- Ca(111) on an Y<sub>6</sub>WO<sub>12</sub>(11-20) substrate: ML-r2SCAN+rVV10 with HSE06 band edges (remark: this method failed a lab check) n-type barrier height 0.3 eV
- Fm-3m Pd(100) on Fm-3m CdF2(111): ML-r2SCAN+rVV10 with HSE06 band edges (remark: this method failed a lab check) n-type barrier height 0.9 eV
- Co<sub>2</sub>B(110) on a CaPtO<sub>3</sub>(110) substrate: ML-r2SCAN+rVV10 with HSE06 band edges (remark: this method failed a lab check) n-type barrier height 2.1 eV
- Fm-3m Al(111) on Fm-3m Rb2SnCl6(111): ML-r2SCAN+rVV10 with HSE06 band edges (remark: this method failed a lab check) n-type barrier height 0.2 eV